Machine-learning estimates for materials that may not exist (not simulated directly):

Task: estimate the ML-DFT-HSE06 result for Rb3LuSi2O7 in P63/mmc.
Answer: predicted E<sub>gap</sub> 5.29 eV

Task: estimate the ML-DFT-HSE06 result for BaRh<sub>3</sub>(BO<sub>3</sub>)<sub>4</sub> in P1.
Answer: predicted E<sub>gap</sub> 0.47 eV

Task: estimate the ML-DFT-HSE06 result for CsAuI2Cl in I4/mmm.
Answer: predicted E<sub>gap</sub> 0.78 eV

Task: estimate the ML-DFT-HSE06 result for Sr<sub>3</sub>Co<sub>3</sub>O<sub>8</sub> in Cm.
Answer: predicted E<sub>gap</sub> 1.29 eV

Task: estimate the ML-DFT-HSE06 result for TlCoO<sub>2</sub> in P-1.
Answer: predicted E<sub>gap</sub> 2.01 eV

Task: estimate the ML-DFT-HSE06 result for RhHfRuO<sub>6</sub> in P4<sub>2</sub>nm.
Answer: predicted E<sub>gap</sub> 1.18 eV

Task: estimate the ML-DFT-HSE06 result for K<sub>3</sub>Sr<sub>2</sub>NbO<sub>6</sub> in C2/m.
Answer: predicted E<sub>gap</sub> 4.99 eV

Q: What does ML-HSEsol give for Mg<sub>3</sub>HgAl<sub>8</sub> in R-3?
A: The predicted E<sub>gap</sub> is 0.00 eV.

Q: What does ML-DFT-HSE06 give for KSc(CO<sub>3</sub>)<sub>2</sub> in R-3?
A: The predicted E<sub>gap</sub> is 5.80 eV.

Task: estimate the ML-DFT-HSE06 result for RhPd<sub>5</sub> in Cmmm.
Answer: predicted E<sub>gap</sub> 0.00 eV

Q: What does ML-DFT-HSE06 give for Rb<sub>21</sub>Al<sub>2</sub>B<sub>7</sub>Te<sub>2</sub>S<sub>22</sub> in Cmce?
A: The predicted E<sub>gap</sub> is 3.30 eV.

Task: estimate the ML-HSEsol result for Ag<sub>18</sub>Bi<sub>5</sub>RhS<sub>18</sub> in P1.
Answer: predicted E<sub>gap</sub> 1.29 eV

Q: What does ML-DFT-HSE06 give for orthorhombic AlAgCs2As2 in No. 72?
A: The predicted E<sub>gap</sub> is 1.28 eV.

Task: estimate the ML-DFT-HSE06 result for La<sub>3</sub>Ga<sub>5</sub>NbO<sub>14</sub> in C2.
Answer: predicted E<sub>gap</sub> 1.89 eV

Q: What does ML-DFT-HSE06 give for Ca<sub>15</sub>Al<sub>32</sub>PdO<sub>64</sub> in C2/m?
A: The predicted E<sub>gap</sub> is 3.26 eV.

Task: estimate the ML-DFT-HSE06 result for Be2Al6O11 in P-1.
Answer: predicted E<sub>gap</sub> 8.08 eV

Task: estimate the ML-DFT-HSE06 result for Ba<sub>2</sub>IrPt<sub>3</sub>Ge<sub>4</sub> in P-4m2.
Answer: predicted E<sub>gap</sub> 0.00 eV

Q: What does ML-DFT-HSE06 give for H15C15BrN2O8 in Cm?
A: The predicted E<sub>gap</sub> is 3.36 eV.

Q: What does ML-DFT-HSE06 give for Ca<sub>3</sub>CrN<sub>3</sub> in Cmcm?
A: The predicted E<sub>gap</sub> is 1.35 eV.

Q: What does ML-DFT-HSE06 give for Be<sub>2</sub>(BO<sub>3</sub>)I in R-3c?
A: The predicted E<sub>gap</sub> is 5.09 eV.

Q: What does ML-DFT-HSE06 give for Bi<sub>5</sub>TeSe<sub>4</sub> in I4/mmm?
A: The predicted E<sub>gap</sub> is 0.00 eV.

Task: estimate the ML-DFT-HSE06 result for Ba<sub>3</sub>SnS<sub>4</sub> in Pm-3m.
Answer: predicted E<sub>gap</sub> 1.19 eV

Task: estimate the ML-DFT-HSE06 result for LaTb<sub>3</sub>P<sub>12</sub>O<sub>36</sub> in P2<sub>1</sub>/c (remark: 4f levels left out).
Answer: predicted E<sub>gap</sub> 7.52 eV

Task: estimate the ML-DFT-HSE06 result for Ca4Al6PoO12 in Cmce.
Answer: predicted E<sub>gap</sub> 3.50 eV